- Ni₄TbN in P6/mmm, no. 191: ML-DFT-r2SCAN phonon-limited resistivity at 300 K 35 μΩ cm
- AlZnAsTe in R3m, no. 160: ML-DFT-HSE06 (remark: without LO-TO splitting) highest zone-center phonon 356 cm⁻¹